These calculated values have been blurred a little, so none is exact

InGaAs2 (P-4m2), P_As-V_As pair in the +1 charge state, ordered zinc-blende | approximate HSE06 | migration barrier (within the (0 0 1) plane): 2.25 eV